Surrogate-model predictions

surrogate r2SCAN+rVV10 run on Ba3Nb2O8(01-12) [R-3m] covered by ScGe2(010) [Cmcm] (remark: this method failed a lab check: work of separation) finished: work of separation = 1.1 J/m²